At the ML-r²SCAN+rVV10 level, cubic CdTe(111)B on top of trigonal SrMg2As2(0001) shows an interface dipole of 0.78 eV.

At the ML-r²SCAN+rVV10 level, hexagonal WC(10-10) on top of hexagonal MoS2(0001), fit 2 shows an interface dipole of 0.26 eV.

At the ML-r²SCAN+rVV10 level, rhombohedral NaBiO3(0001) on top of orthorhombic Bi2S3(100) shows an interface dipole of -1.10 eV.

According to ML-r²SCAN+rVV10, rhombohedral BaTiO3(11-20) on top of rhombohedral Ga2O3(01-12), fit 2 has an interface dipole of -0.97 eV.

At the ML-r²SCAN+rVV10 level, F-43m AlSb(110) on R-3c Al2O3(11-23) shows an interface dipole of 1.26 eV.

According to ML-r²SCAN+rVV10, C2/m Zn2V2O7(110) on R-3m Ba3V2O8(01-12) has an interface dipole of 1.51 eV.

According to ML-r²SCAN+rVV10, rhombohedral NaHF2(11-20) on top of tetragonal ScVO4(101) has an interface dipole of -0.54 eV.

According to ML-r²SCAN+rVV10, cubic AuZn(110) on top of hexagonal MoTe2(0001) has an interface dipole of 0.53 eV.

At the ML-r²SCAN+rVV10 level, orthorhombic SrZnO2(100) on top of cubic BP(110) shows an interface dipole of -1.80 eV.

According to ML-r²SCAN+rVV10, trigonal BaZnO2(01-12) on top of tetragonal Sr2TiO4(001) has an interface dipole of 1.45 eV.

According to ML-r²SCAN+rVV10, L12 HfIr3(111) on top of rhombohedral In6WO12(0001) has an interface dipole of 0.21 eV.

According to ML-r²SCAN+rVV10, P4/nmm LaOBr(001) on P41212 TeO2(101) has an interface dipole of 0.01 eV.

At the ML-r²SCAN+rVV10 level, cubic HfC(100) on top of orthorhombic BaSi2O5(100) shows an interface dipole of 1.73 eV.

At the ML-r²SCAN+rVV10 level, F-43m CdSe(110) on I4/mmm Ba2PbO4(110), fit 2 shows an interface dipole of 0.86 eV.

At the ML-r²SCAN+rVV10 level, cubic NaCl(100) on top of cubic PbSe(110) shows an interface dipole of -0.35 eV.

According to ML-r²SCAN+rVV10, I4/mmm Ba2ZrS4(001) on P213 OsSi(100) has an interface dipole of -1.85 eV.

At the ML-r²SCAN+rVV10 level, Pnma TiSi(110) on Ia-3 Y2O3(110) shows an interface dipole of 2.28 eV.

According to ML-r²SCAN+rVV10, Cmcm NaAlF4(010) on P-3m1 La2O2Se(01-11) has an interface dipole of -0.64 eV.

According to ML-r²SCAN+rVV10, monoclinic HgCdO2(11-1) on top of tetragonal MgF2(110) has an interface dipole of -0.94 eV.

At the ML-r²SCAN+rVV10 level, cubic GaP(100) on top of grossite CaAl4O7(100) shows an interface dipole of 1.38 eV.

At the ML-r²SCAN+rVV10 level, hexagonal LaGa2(10-12) on top of monoclinic As2Te3(001) shows an interface dipole of -1.12 eV.

At the ML-r²SCAN+rVV10 level, MAX-phase Zr2InN(0001) on top of cubic CeO2(110), fit 2 shows an interface dipole of 1.30 eV.

According to ML-r²SCAN+rVV10, P42/mnm MoO2(100) on I4mm BaSrTi2O6(100) [perovskite (110)] has an interface dipole of 2.02 eV.

According to ML-r²SCAN+rVV10, B2 VTc(110) on top of cubic BaSnO3(110), fit 3 has an interface dipole of 0.39 eV.

According to ML-r²SCAN+rVV10, Pm-3m CsPbBr3(110) on Pnma CsPbBr3(010) has an interface dipole of -0.17 eV.

At the ML-r²SCAN+rVV10 level, rhombohedral Ba3As2O8(0001) on top of orthorhombic Na2PtO2(001) shows an interface dipole of -0.96 eV.

At the ML-r²SCAN+rVV10 level, cubic ZrRh3(110) on top of cubic NaBr(100) shows an interface dipole of 1.43 eV.

At the ML-r²SCAN+rVV10 level, monoclinic AlWO4(20-1) on top of cubic SiGe(110) shows an interface dipole of 0.77 eV.

According to ML-r²SCAN+rVV10, rhombohedral Ga2O3(01-12) on top of cubic SrO(100) has an interface dipole of 2.72 eV.

At the ML-r²SCAN+rVV10 level, rhombohedral PdCoO2(01-12) on top of ScSi2(10-10) (P6222) shows an interface dipole of 1.02 eV.

According to ML-r²SCAN+rVV10, P21/c TlAsS2(001) on F-43m ZnS(110) has an interface dipole of -0.93 eV.

At the ML-r²SCAN+rVV10 level, trigonal La2O2S(0001) on top of tetragonal Ca4Sb2O(101) shows an interface dipole of -0.43 eV.